Estimated by a model fitted to DFT

CuSe2(010)/ZnSnF6(01-12) interface by ML-r2SCAN+rVV10 (remark: this method failed a lab check: work of separation) -> W_sep 0.31 J/m^2
Sr(111) on MgF2(110) (rutile structure) by ML-r2SCAN+rVV10 (remark: this method failed a lab check: a work of adhesion's change between two substrates) -> W_sep 0.51 J/m^2
ScAs(100)/Y4C5(010) interface by ML-r2SCAN+rVV10 -> W_sep 1.51 J/m^2
PrH2(110)/InSb(100) interface by ML-r2SCAN+rVV10 (remark: this method failed a lab check: work of separation) -> W_sep 1.21 J/m^2
PtIn2(110)/Cu2CdGeTe4(001) interface by ML-r2SCAN+rVV10 (remark: this method failed a lab check: work of separation) -> W_sep 0.97 J/m^2
Zn(0001)/Mg3Sb2(10-11) interface by ML-r2SCAN+rVV10 (remark: this method failed a lab check: work of separation) -> W_sep 0.67 J/m^2
BeAl2O4(101)/K3OI(100) interface by ML-r2SCAN+rVV10 -> W_sep 1.94 J/m^2
P-4m2 CdZnTe2(112) [zincblende (110)] on Fd-3m ZnRh2O4(110) by ML-r2SCAN+rVV10 -> W_sep 1.58 J/m^2
Na(100)/La2O2Te(103) interface by ML-r2SCAN+rVV10 (remark: this method failed a lab check: work of separation) -> W_sep 0.47 J/m^2
P4/mmm Ba2Nb5O9(001) on Pnma SrZrO3(101) by ML-r2SCAN+rVV10 (remark: this method failed a lab check: work of separation) -> W_sep 2.6 J/m^2
Rb2O(111)/Rb2PbCl6(111) interface by ML-r2SCAN+rVV10 -> W_sep 0.88 J/m^2
Cu(111) in contact with NbC(110) (rock salt type) by ML-r2SCAN+rVV10 (remark: this method has passed no lab check, and failed one on pairs that react) -> W_sep 3.38 J/m^2
RbHoSe2(10-14)/Cu3TaTe4(110) interface by ML-r2SCAN+rVV10 -> W_sep 0.5 J/m^2
TaC(100)/Ba2PdF6(100) interface by ML-r2SCAN+rVV10 (remark: this method failed a lab check: work of separation) -> W_sep 1.44 J/m^2
I-42m Cu2ZnGeSe4(001) on I-42d CuBS2(110) by ML-r2SCAN+rVV10 -> W_sep 0.39 J/m^2
Pm-3m TiRu(100) on Im-3m Nb(110) by ML-r2SCAN+rVV10 -> W_sep 4.88 J/m^2